Crystal & Symmetry & System & Functional & Remark & Result \\
\hline
K2Zn(H2P2O7)2·2H2O & P-1 & interstitial O, in the growth that favours it most & ML-r²SCAN with HSE06 band edges & further charges may be stable & E_form (EF at midgap) 2.2 eV \\
tetragonal Ba2IrSbN & P4/mmm, #123 & - & ML-r²SCAN+rVV10 & - & modulus of rigidity 33 GPa \\
cubic ordered Sr0.9375Ca0.0625GeO3 & Fm-3m, #225 & - & ML-r²SCAN & - & me* 0.22 m0 \\
niobium monoboride contact on InGaP2 (110) & - & - & ML-r²SCAN & - & areal energy density of the interface 1.2 J m⁻² \\
tetragonal AgZn2PTe4 & I-42m, #121 & - & ML-r²SCAN+rVV10 & - & ΔEf -0.2 eV atom⁻¹ \\
iridium (001)–cobalt monosilicide (001) interface & - & - & ML-r²SCAN+rVV10 & this method failed a lab check & work of separation 4.9 J m⁻² \\
Mg2Y on InAlAs2(001) & - & - & ML-r²SCAN with HSE06 band edges & this method failed a lab check & Schottky barrier Φn 0.2 eV \\
monolayer antimonene on IrO2(110) & - & - & ML-r²SCAN+rVV10 with HSE06 band edges & this method failed a lab check & Schottky barrier Φn 0.8 eV \\
La2NBi & P4/nmm & (103) surface & ML-r²SCAN & - & WF 2.9 eV \\
Tb2Se2Te & Pmmm & - & ML-r²SCAN & - & low-frequency dielectric constant 18 \\
orthorhombic Ag3SF2 (1 1 4) surface & Immm, #71 & - & ML-r²SCAN+rVV10 & - & surface energy σ 0.5 J m⁻² \\
strontium germanate/Ba0.5Sr0.5Zr0.5Ge0.5O3, pseudomorphic on SrTiO3(001) & - & - & an ML model of a dielectric-dependent hybrid + SOC & this method failed a lab check & valence-band offset (SrGeO3 minus Ba0.5Sr0.5Zr0.5Ge0.5O3) 0.4 eV \\
film of hexagonal yttrium diboride (11-20) on orthorhombic magnesium heptaboride (011) & - & - & ML-r²SCAN+rVV10 with HSE06 band edges & this method failed a lab check & Schottky barrier Φn 1.0 eV \\
film of CsCl-type VTc (111) on tetragonal tin dioxide (110) & - & - & ML-r²SCAN+rVV10 with HSE06 band edges & this method failed a lab check & Schottky barrier Φn -0.4 eV \\
palladium diarsenide contact on zinc oxide (000-1) & - & - & ML-r²SCAN & - & areal energy density of the interface 1.5 J m⁻² \\
monoclinic Ba4Ta2O9 & C2/c, #15 & - & ML-r²SCAN & - & me* 1.2 m0 \\
film of cubic boron phosphide (110) on hexagonal manganese telluride (10-10), lattice match 2 & - & - & ML-r²SCAN+rVV10 with HSE06 band edges & - & valence-band offset (BP minus MnTe) -0.5 eV \\
Ca2Ti3O8 & C2/m & N on O's site, in the growth that favours it most & ML-r²SCAN with HSE06 band edges & further charges may be stable & E_form (EF at midgap) 2.0 eV \\
rhombohedral AuSiP & R3m, #160 & - & ML-G0W0 with spin-orbit coupling & - & predicted electronic band gap 1.5 eV \\
PdSn3 contact on AlGaAs2 (001) & - & - & ML-r²SCAN with HSE06 band edges & this method failed a lab check & Schottky barrier Φn 1.0 eV \\
gold & - & dilute-limit P incorporation & ML-r²SCAN & - & heat of solution ΔH_sol from the pure element 1.4 eV \\
film of tetragonal Hf3Si2 (110) on spinel zinc chromite (100) & - & - & ML-r²SCAN+rVV10 with HSE06 band edges & this method failed a lab check & Schottky barrier Φn 1.8 eV \\
monoclinic C6H9NaO8 & P2_1, #4 & - & ML-r²SCAN+rVV10 & - & effective mass of holes 9 m0 \\
Ba2MgC6O6N6 & R-3 & (21-31) surface & ML-r²SCAN+D4 & - & surface energy σ 0.6 J m⁻² \\